Rough figures, taken from calculations and perturbed at random.

Method: approximate HSE06 with spin–orbit coupling; property: hole barrier from the first layer into the second; structure: AlAs0.1875Sb0.8125/In0.375Ga0.625As0.8125Sb0.1875 on GaSb(001); value: about -0.34 eV.
Based on approximate HSE06 with spin–orbit coupling, the hole barrier from the first layer into the second for the interface of Al<sub>0.0625</sub>Ga<sub>0.9375</sub>As<sub>0.1875</sub>Sb<sub>0.8125</sub> with Al<sub>0.25</sub>Ga<sub>0.75</sub>As<sub>0.625</sub>Sb<sub>0.375</sub> on GaAs<sub>0.5</sub>Sb<sub>0.5</sub>(001) is estimated at 0.28 eV.
According to approximate HSE06 with spin–orbit coupling, the hole barrier from the first layer into the second for the interface of Al<sub>0.5625</sub>Ga<sub>0.4375</sub>As<sub>0.75</sub>P<sub>0.25</sub> with Al<sub>0.6875</sub>Ga<sub>0.3125</sub>As<sub>0.5625</sub>P<sub>0.4375</sub> on AlAs<sub>0.875</sub>P<sub>0.125</sub>(001) equals about 0.15 eV.
The entry for the interface of In<sub>0.5625</sub>Al<sub>0.4375</sub>As with Al<sub>0.3125</sub>Ga<sub>0.6875</sub>As<sub>0.375</sub>Sb<sub>0.625</sub> on InP(001) records the approximate HSE06 with spin–orbit coupling hole barrier from the first layer into the second as about -0.9 eV.
Modelling the interface of aluminum nitride with In<sub>0.0625</sub>Al<sub>0.3125</sub>Ga<sub>0.625</sub>N on AlN(0001) (remark: this method failed a lab check: barrier for holes) with approximate HSE06 with spin–orbit coupling, one finds that the hole barrier from the first layer into the second is -0.79 eV.
In the approximate dielectric-dependent hybrid with spin–orbit coupling description of the interface of K<sub>0.5</sub>Na<sub>0.5</sub>Ta<sub>0.25</sub>Nb<sub>0.75</sub>O<sub>3</sub> with Ba<sub>0.5</sub>Pb<sub>0.5</sub>Ti<sub>0.75</sub>Ge<sub>0.25</sub>O<sub>3</sub> on K<sub>0.5</sub>Na<sub>0.5</sub>Ta<sub>0.25</sub>Nb<sub>0.75</sub>O<sub>3</sub>(001), the hole barrier from the first layer into the second is about -1.24 eV.
According to approximate HSE06 with spin–orbit coupling, the hole barrier from the first layer into the second for the interface of Al<sub>0.75</sub>Ga<sub>0.25</sub>P with aluminum phosphide on GaAs(001) equals 0.2 eV.
